Within ML-DFT-r2SCAN, V_N× in orthorhombic HfScZnN3 in Imm2, no. 44 (N-rich) is found to have a formation energy E_f of 2.95 eV.